These calculated values have been blurred a little, so none is exact.

Within approximate r²SCAN+rVV10 with HSE06 band edges, the electron barrier from the lower sheet into the upper for ZrSSe on MoSSe comes to -0.83 eV.
In approximate r2SCAN, the lowest energy found relative to the nearest pair (charge -2, 3.73 Å apart) associated with calcium at the gallium position adjacent to carbon at the nitrogen position in GaN is -0.95 eV.
The approximate HSE06 result for the segregation energy (from the interior of GaAs) of Cd in place of Ga or In at the interface of In0.25Ga0.75As on GaAs(001) (1.56×10¹⁴ per cm²) is -0.32 eV.
The entry for phosphorus at the silicon position adjacent to nitrogen at the oxygen position in alpha-quartz SiO2 records the approximate HSE06 binding energy (positive if they attract) (N_O(-1) + P_Si(+1) → N_O–P_Si(0)) as about 2.51 eV.
In approximate HSE06, the migration barrier (along [0 1 0]) associated with Fe_i migration in β-Ga2O3 (q=+3, unpaired electrons: 5) is 0.40 eV.
